Formula; Method; Remark; Result
crystalline AgCuC2 on a SiO2 substrate; ML-r2SCAN; "a learned potential made the glass; this method failed a lab check"; effective work function 4.05 eV
I-42d CuInSe2(101) on P4/nmm BaHBr(001); ML-r2SCAN+rVV10 with HSE06 band edges; -; valence band offset ΔE_v (positive if lower in BaHBr) 0.92 eV